Surrogate-model predictions

silicon carbide [P6₃mc, no. 186], Oᵢ migration, 4H, 2+ charge state by ML-predicted DFT-r2SCAN -> migration barrier 2.94 eV